Estimates for ideal, clean interfaces

We ran estimated r²SCAN+rVV10 on ZrRh$_3$(100) [Pm$\bar{3}$m] on a RuSe$_2$(100) [Pa$\bar{3}$] substrate (remark: this method failed a lab check: work of separation) and found that its ideal work of separation is 2.63 J m-2.
We ran estimated r²SCAN+rVV10 on FePt(101) [P4/mmm] on a ZrSi(010) [Cmcm] substrate and found that its ideal work of separation is 3.47 J m-2.